Machine-learning estimates for real and hypothetical materials:

Q: What does ML-HSEsol give for Zn2Hg6Ge3P3S8 [R3m, no. 160]?
A: The predicted bandgap energy is 0.0 eV.

Q: What does ML-DFT-r2SCAN give for amorphous (Ta2O5)0.72(La2O3)0.19(Al2O3)0.09 (remark: a learned potential made the glass)?
A: The low-frequency dielectric constant is 18.